# Estimates from a network trained on simulations for materials that may not exist (not simulated directly)

We ran ML-DFT-r2SCAN on KBa2P (R-3m) and found that its energy of formation is -0.7 eV/atom. When the point defect In_Cd in orthorhombic ordered CdTe₀.₂₅Se₀.₇₅ (Pmm2, orthorhombic) is calculated with ML-DFT-HSE06 (remark: further charges may be stable), the transition level above valence band (+1/0) is 1.3 eV. When the point defect Mn_Si in tetragonal Zn₇MgAg₁₆Si₈Se₃₂ (I-4, tetragonal) is calculated with ML-r2SCAN with HSE06 band edges (remark: further charges may be stable), the transition level above valence band (0/-1) is 0.7 eV. When the (10-12) surface of Ca3NiSb2O9 (P63/mmc) (from the bulk band edges) is calculated with ML-r2SCAN+U, the ionization energy is 6.3 eV. When NaLuS2 (R-3m) (at 300 K) is calculated with ML-DFT-r2SCAN, the isotopically pure lattice thermal conductivity is 5 W/(m K). When Pm-3m LaSn3(110) on F-43m InAs(110) is calculated with ML-r2SCAN+rVV10 (remark: this method failed a lab check), the work of separation is 1.0 J/m². When tetragonal Ni₅Mg₂GeC₂ (P4/mbm, tetragonal) is calculated with ML-DFT-r2SCAN, the plasma frequency is 3.6 eV. We ran ML-r2SCAN on a learned potential's paths on Sr migration by the vacancy mechanism in Sr2Ti7O16 (R-3) (charge: 2, path: the easiest) and found that its migration barrier is 1.3 eV. We ran ML-r2SCAN+rVV10 on a-(K₂O)₀.₂₉₉(SiO₂)₀.₅₈₄(ZrO₂)₀.₁₁₇ (remark: a learned potential made the glass) and found that its Young's modulus is 39 GPa. When Y6Ta4V3Ga12Pd3Pt2 (Amm2) is calculated with ML-DFT-r2SCAN, the energy of formation is -0.7 eV/atom. When AgMg(110) in contact with LaAlO₃(10−14) is calculated with ML-r2SCAN+rVV10 with HSE06 band edges, the electron barrier is 1.1 eV. We ran ML-r2SCAN+rVV10 on the CrOI homobilayer (remark: this method failed a lab check) and found that its work of separation is 0.27 J/m². We ran ML-DFT-r2SCAN on monoclinic CrTbO₄F (C2/m, monoclinic) (remark: without LO-TO splitting) and found that its top optical phonon is 1008 cm-1. We ran ML-DFT-PBEsol on the (010) surface of HfAl3Si (Pbcm) and found that its surface energy is 1.4 J/m2. We ran ML-DFT-r2SCAN on a-(Al₂O₃)₀.₄₇₄(ZnO)₀.₃₇₆(MgO)₀.₁₂(Ga₂O₃)₀.₀₃ (remark: a learned potential made the glass) and found that its static dielectric constant is 9. When F-43m GaSb(110) on I-42d AgAlTe2(101) is calculated with ML-r2SCAN+rVV10 (remark: this method failed a lab check), the work of separation is 0.5 J/m².